Surrogate-model predictions for real and hypothetical materials (not calculations).

formula; functional; remark; unrelaxed interfacial separation energy per unit area [J m⁻²]
crystalline MoNbN2/a-Al2O3 gate stack; ML-r2SCAN; a learned potential made the glass; 1.6
Fe3Os/a-ZrO2 gate stack; ML-r2SCAN; a learned potential made the glass; 2.4